the tetragonal Zn5KB7C7(110) surface (I4/mmm) was studied in ML-r²SCAN, where its electron work function equals 3.72 eV.
Within ML-HSE, Ag$_4$F$_2$MgP$_2$Zn (P2$_1$) is found to have a predicted band gap E$_g$ of 0.57 eV.
Within ML-r2SCAN+U, CaMo$_3$O$_{12}$Sr$_4$ (Immm) is found to have an effective mass of electrons of 1.14 m₀.
Within ML-r²SCAN, Cs2Hf13Co3Au (Amm2) is found to have a formation energy per atom of -0.05 eV per atom.
Within ML-r2SCAN+rVV10, a neutral vacancy on the As sublattice in As$_2$S$_3$ (C2/m) (As-rich) is found to have a defect formation enthalpy ΔH$_f$ of 1.88 eV.
Within an ML model of a dielectric-dependent hybrid + spin-orbit coupling, β-Al0.75Ga1.25O3/β-In0.5Ga1.5O3 on β-Al0.75In0.5Ga0.75O3(010) (remark: this method failed a lab check) is found to have a valence band offset ΔE$_v$ (positive if lower in the second layer) of 0.03 eV.
Within ML-r²SCAN, a-Si$_{0.52}$Al$_{0.39}$Ti$_{0.09}$O$_x$ (remark: a learned potential made the glass) is found to have a per-atom formation energy of -3.00 eV per atom.
Within ML-G0W0 with spin-orbit coupling, Bi2CuTiO6 (Cm) is found to have a predicted band gap E$_g$ of 2.39 eV.
Within ML-HSE06 + spin-orbit coupling, InP$_{0.125}$As$_{0.875}$/gallium phosphide on InAs$_{0.6875}$P$_{0.3125}$(001) (remark: this method failed a lab check) is found to have a conduction band offset ΔE$_c$ (positive if lower in the first layer) of 0.30 eV.
Within ML-r²SCAN, amorphous silicon tantalum zirconium oxynitride (Si$_{0.86}$Ta$_{0.1}$Zr$_{0.04}$O$_{0.559}$N$_{0.994}$) (remark: a learned potential made the glass) is found to have a static relative permittivity ε$_r$ of 8.8.
Within ML-r2SCAN with HSE06 band edges, the Sc$_5$Si$_3$/O-terminated diamond (100) interface (remark: this method failed a lab check) is found to have an n-type barrier height of 3.24 eV.
Within ML-r2SCAN+rVV10, BiCl$_{14}$Fr (P1) is found to have a hole effective mass m$_h$* of 9.6 m₀.
Y8InGa2 (C2/m) was studied in ML-r²SCAN, where its shear modulus G equals 24.5 GPa.
Within ML-r2SCAN+rVV10, P63/mmc Ru(10-10) on R3c LiNbO3(11-20) (remark: this method failed a lab check) is found to have a work per unit area to separate the interface into two free surfaces of 1.77 J/m2.
Within ML-LDA, Lu2SeBr2O (R-3c) is found to have a formation energy per atom of -2.49 eV per atom.
Within ML-r²SCAN, a-HfO$_2$ with a Hf$_3$Tl overlayer (remark: a learned potential made the glass; this method failed a lab check) is found to have an EWF of 3.51 eV.
the Cl$_3$Li$_2$O$_3$Re (101) surface (Pnma) (from the bulk band edges) was studied in ML-HSE, where its ionization energy equals 8.46 eV.
the Ba$_{13}$GeO$_{14}$ (001) surface (P2$_1$/m) was studied in an ML model of the study of adsorption in HSE06+D4 (starting from r2SCAN+rVV10's structures), where its sulfur adsorption energy E$_{ads}$ at the HSE06-D4 level equals -1.32 eV.
Within ML-r2SCAN+rVV10, ZnSiNiGeSe5 (Imma) is found to have a shear modulus G of 32.1 GPa.
Within ML-r2SCAN+rVV10, a strontium (111) coating on yttrium fluoride (111) (β-YF3 structure) (remark: this method failed a lab check) is found to have a reversible work per unit area to separate the interface into two free surfaces of 0.76 J/m2.
Within ML-r2SCAN+rVV10, Ga$_3$La$_4$Pd$_6$Y$_2$ (C2/c) is found to have a bulk modulus K of 83 GPa.
In$_{12}$MgSn$_3$ (P4/mmm) was studied in ML-r²SCAN, where its bulk modulus K equals 42.0 GPa.
Within ML-r2SCAN+U, SnWF6 (R-3) is found to have a hole effective mass m$_h$* of 5.4 m₀.
Within ML-r²SCAN, the ErAu$_2$/Cd$_2$SeTe (001) interface is found to have a γ$_{int}$ of -0.09 J/m2.
the strontium nitride iodide (11-20) [R-3m]/potassium zinc fluoride (100) [Pm-3m] interface, coincidence cell 2 was studied in ML-r2SCAN+rVV10 (remark: this method failed a lab check), where its work per unit area to separate the interface into two free surfaces equals 1.38 J/m2.
Within ML-r²SCAN, Cu$_3$Hf$_2$Rh (P6$_3$/mmc) is found to have a shear modulus G of 59 GPa.
Within ML-r2SCAN+D3, a-Ge–Si–Sb–Se (14 at.% Ge, 26 at.% Si, 18 at.% Sb and 42 at.% Se) (remark: a learned potential made the glass) is found to have a predicted band gap E$_g$ excluding band-tail states of 1.43 eV.
Within ML-HSE06 + spin-orbit coupling, In$_{0.625}$Al$_{0.375}$As$_{0.75}$Sb$_{0.25}$/In$_{0.125}$Al$_{0.3125}$Ga$_{0.5625}$Sb on GaSb(001) (remark: this method failed a lab check) is found to have a valence band offset ΔE$_v$ (positive if lower in the second layer) of -0.44 eV.
Within ML-r2SCAN with HSE06 band edges, interstitial H in double perovskite La$_2$MgO$_6$Pt (in the growth that favours it most) (remark: further charges may be stable) is found to have a ΔH$_f$ (E$_F$ = E$_{VBM}$ + E$_g$/2) of 1.71 eV.
AlSBr (P42/mmc) was studied in ML-r2SCAN+rVV10, where its mean κ$_{lat}$ at 300 K with no phonon–isotope scattering (r2SCAN phonon BTE) equals 7.4 W/(m·K).
Within ML-r2SCAN+rVV10, a-Al$_{0.56}$Bi$_{0.35}$Si$_{0.09}$O$_x$ (remark: a learned potential made the glass) is found to have a mass per unit volume of 5.53 g/cc.
Within ML-LDA, Ge$_4$Ni$_4$Ti$_3$ (Immm) is found to have a predicted band gap E$_g$ of 0.00 eV.